Machine-learning estimates, not calculations

* C-type scandia, indium substitutional on scandium paired with a native scandium interstitial: ML-predicted HSE06 binding energy (positive if they attract) (In_Sc(0) + Sc_i(+1) → In_Sc–Sc_i(+1)) 1.06 eV
* wurtzite GaN (P63mc), Zr on Ga's site next to interstitial F: estimated HSE06 (remark: shallow levels aren't counted) transition level above valence band (+1/0) 0.24 eV
* β-silicon nitride, tellurium substitutional on nitrogen paired with hydrogen in an interstitial position: ML-HSE06 (remark: shallow levels aren't counted) transition level above valence band (0/-2) 5.36 eV
* bixbyite indium(III) oxide (Ia-3, #206), germanium hopping between interstitial positions, +4 charge state: surrogate HSE06 migration barrier 1.47 eV
* diamond-cubic Ge (Fd-3m), interstitial Ni next to interstitial O: ML-estimated HSE06 binding energy (positive if they attract) (Ni_i(0) + O_i(0) → Ni_i–O_i(0)) 0.37 eV
* alpha-Al2O3 (R-3c), C on O's site next to Lu on Al's site: ML-HSE06 binding energy (positive if they attract) (Fermi level at mid-gap) 0.07 eV
* hexagonal La2O3 (P-3m1), C on O's site next to Ca on La's site: estimated HSE06 (remark: shallow levels aren't counted) transition level above valence band (-1/-2) 3.4 eV
* monoclinic hafnia, tungsten substitutional on hafnium paired with beryllium in an interstitial position: estimated HSE06 (remark: shallow levels aren't counted) transition level above valence band (-2/-3) 5.52 eV
* alpha-quartz silica, strontium substitutional on silicon paired with beryllium in an interstitial position: estimated HSE06 binding energy (positive if they attract) (Fermi level at the valence band's top) 0.32 eV
* silicon-I, manganese at a substitutional site paired with beryllium in an interstitial position: ML-predicted HSE06 (remark: shallow levels aren't counted) transition level above valence band (+2/+1) 0.02 eV
* Cu2O (Pn-3m), Cu on O's site next to Mo on Cu's site: ML-HSE06 binding energy (positive if they attract) (Cu_O(0) + Mo_Cu(0) → Cu_O–Mo_Cu(0)) 1.69 eV
* monoclinic zirconium dioxide (P21/c, #14), arsenic substitutional on oxygen paired with a titanium substitutional on zirconium: ML-predicted HSE06 binding energy (positive if they attract) (between neutral defects) 0.75 eV